Values estimated by a neural network for materials that may not exist (not first-principles results)

Calculations on Zr3Dy4O12(-112) surface [P-1, No. 2] with ML-r2SCAN yield a surface energy of 1.06 J m-2.
With ML-r2SCAN+rVV10 with HSE06 band edges, we obtain for a film of actinium dihydride (111) on Mg2PN3(100) (remark: this method failed a lab check) an Ec − EF at the interface of 2.62 eV.
Calculations on a film of ScPd3(111) on bismuth niobate (010) with ML-r2SCAN+rVV10 with HSE06 band edges (remark: this method failed a lab check) yield an Ec − EF at the interface of 1.16 eV.
Calculations on Zn and V on each other's sites in V2Zn [P42/mnm] (charge: 0) with ML-r2SCAN yield a total energy change on exchanging the positions of two nearby atoms of 0.92 eV.
Calculations on amorphous Si66Ca34 oxynitride with 18% N with ML-r2SCAN+rVV10 (remark: a learned potential made the glass) yield an E-modulus of 86 GPa.
Calculations on CdRb2K2As4P6(101) surface [P2/m, No. 10] with ML-r2SCAN+rVV10 yield a surface energy of 0.32 J m-2.
Calculations on Al vacancy in Ca2AlNbO6 [P21/c] with ML-r2SCAN with HSE06 band edges (remark: further charges may be stable) yield a (0/-) acceptor level above the valence band of 1.40 eV.
With ML-r2SCAN+rVV10, we obtain for AuBrF2 [Pmmm, No. 47] a hole effective mass of 1.01 m0.
Calculations on Cu3RhCa2 [R-3m, No. 166] with ML-r2SCAN yield a plasma frequency ωp of 4.07 eV.
With ML-r2SCAN, we obtain for Li6NI3 [I4/m, No. 87] an estimated band gap of 3.13 eV.
With ML-r2SCAN, we obtain for Bi2Ag4Cs2Te2Se7(01-1) surface [P-1, No. 2] a VBM depth below vacuum of 4.50 eV.
Calculations on RbK2Cs6P2NF18 [Pbcm, No. 57] with ML-HSE06 yield an optical dielectric constant of 2.02.